Machine-learning estimates, not calculations

{"compound": "SiC", "space_group": "F-43m", "system": "vacancy-assisted Ta on C sites (with V_C) carrying total charge 0, 3C", "method": "ML-estimated HSE06", "rate-limiting migration barrier [eV]": 5.32}
{"compound": "θ-Al2O3", "system": "+3 state of Y_int", "method": "ML-predicted HSE06", "migration energy [eV]": 1.35}